Machine-learning estimates for known or invented materials.

When C7H11N3O3 in P-1 is calculated with ML-DFT (r2SCAN), the bulk modulus B0 is 14 GPa.
We ran ML-DFT (r2SCAN) on the (1 0 1) face of BCe₂Pd₂Rh₄ in P4/mmm and found that its work function Φ is 3.7 eV.
When FrGa₃Se₅ in P2₁2₁2₁ is calculated with ML-r2SCAN+rVV10, the bulk modulus B0 is 25 GPa.
We ran ML-r2SCAN+rVV10 with HSE06 band edges on the cubic KMgF₃(100)/cuprite Cu₂O(110) heterojunction and found that its hole barrier from KMgF₃ into Cu₂O is -4.9 eV.
When amorphous Ge43Fe43Te14 is calculated with ML-r2SCAN+rVV10 (remark: a learned potential made the glass), the modulus of elasticity is 71 GPa.
When Fe–Si–B–P glass (71 at.% Fe, 13 at.% Si, 4 at.% B and 12 at.% P) is calculated with ML-DFT (r2SCAN) (remark: a learned potential made the glass), the ΔE_form is -0.1 eV per atom.
We ran ML-DFT (r2SCAN) on the (1 0 3) face of AuNdSb₂ in P4/nmm and found that its work function Φ is 4.1 eV.
When amorphous B₀.₆₈Si₀.₂₇Na₀.₀₅Ox is calculated with ML-r2SCAN+rVV10 (remark: a learned potential made the glass), the dens. is 2.0 g/cm3.
When KPrMnTe3 in Cmcm is calculated with ML-r2SCAN+rVV10, the bulk modulus B0 is 21 GPa.
When Pd3Ir in Pm-3n is calculated with ML-r2SCAN+rVV10, the heat of formation is 0.1 eV per atom.
When O₈Pb₂SnTi in Cm is calculated with ML-r2SCAN+U and HSE06, the electronic dielectric constant is 5.2.
When P212121 As2O5(110) on I41/amd LaPO4(100) is calculated with ML-r2SCAN+rVV10 with HSE06 band edges, the hole barrier from As₂O₅ into LaPO₄ is 0.1 eV.
When a NbO contact on Si(110) is calculated with ML-DFT (r2SCAN), the γ_int is -0.3 J m⁻².
When the GaN/Sc₀.₇Sr₀.₃O₁.₃₅ interface is calculated with ML-r2SCAN with hybrid band edges (remark: a learned potential made the glass; this method failed a lab check), the electron barrier height is 1.8 eV.
We ran ML-RPBE on the (1 2 1) face of CFe₃Ge₃Ir in P-1 and found that its O adsorption energy (RPBE) is 0.0 eV.
We ran ML-r2SCAN+rVV10 on the (1 3 0) face of AsCd₂MgP in Cmc2₁ and found that its IP is 4.7 eV.
We ran ML-HSE06 on a learned potential's paths on Se migration by the interstitial mechanism in Zn4SSe3 in P-43m (path: the easiest) and found that its diffusion barrier is 0.4 eV.
When Cl₉MgRb₃Ti in P3m1 is calculated with ML-DD-r2SCANH with spin-orbit coupling, the estimated band gap Eg is 5.0 eV.
We ran ML-r2SCAN+rVV10 on amorphous Ga–Ge–Se (21 at.% Ga, 13 at.% Ge and 66 at.% Se) (remark: a learned potential made the glass) and found that its dens. is 4.5 g/cm3.
When F₁₇Li₄Mg₂NSr₆ in Cmmm is calculated with ML-hybrid DFT (HSE06), the estimated band gap Eg is 3.3 eV.
We ran an ML model of the study of adsorption in HSE06 (starting from r2SCAN's structures) on the (0001) face of GaIn₃Se₃Te in P3m1 and found that its energy of adsorption of CO from the Heyd–Scuseria–Ernzerhof (HSE06) functional is 0.0 eV.
We ran ML-r2SCAN+rVV10 on amorphous B65Pt23Zr12 oxide (remark: a learned potential made the glass) and found that its ΔE_form is -2.4 eV per atom.
We ran ML-r2SCAN+rVV10 with HSE06 band edges on the cubic CdS(110)/cubic KMgF₃(100) heterojunction and found that its hole barrier from CdS into KMgF₃ is 3.6 eV.
We ran ML-r2SCAN+rVV10 on orthorhombic Sr₂Sn(001) deposited on pyrite-type RuTe₂(100) (remark: this method failed a lab check) and found that its interfacial work of separation is 1.3 J m⁻².
We ran ML-r2SCAN+rVV10 with HSE06 band edges on interstitial Li in TeO2 in Pbca (remark: further charges may be stable) and found that its (+/0) level relative to the valence band maximum is 3.0 eV.
When Ni3Ir3O10 in P1 is calculated with ML-DFT (r2SCAN), the estimated band gap Eg is 0.0 eV.
We ran an ML model of a dielectric-dependent hybrid with spin–orbit coupling on PbTiO₃/Ba₀.₅Pb₀.₅TiO₃ on a (001) SrTiO₃ substrate (remark: this method failed a lab check) and found that its electron barrier from PbTiO₃ into Ba₀.₅Pb₀.₅TiO₃ is -0.1 eV.
When TiFe2Ga on AlAs(001) is calculated with ML-r2SCAN with HSE06 band edges (remark: this method failed a lab check), the n-type barrier height is 0.7 eV.
We ran ML-r2SCAN+rVV10 with HSE06 band edges on the Cu(111)/β-NaFeO2-structured LiGaO₂(010) interface and found that its n-type barrier height is 1.8 eV.
When hexagonal CuS(0001) deposited on orthorhombic GeSe(001) is calculated with ML-r2SCAN+rVV10 (remark: this method failed a lab check), the interfacial work of separation is 0.7 J m⁻².
When neutral V(Nd) in LaNdO₇Zr₂ in Imma (Nd-rich chemical potentials) is calculated with ML-DFT (r2SCAN), the formation energy is 12.9 eV.
When the (02-21) face of CaCl₂F₂₃Ta₃ in R3 is calculated with ML-r2SCAN+rVV10, the surface formation energy is 0.2 J m⁻².